Estimates for ideal, clean interfaces

- F-43m CuI(110) on P42/nmc HgI2(001): estimated r2SCAN+rVV10 ideal work of separation 0.15 J/m²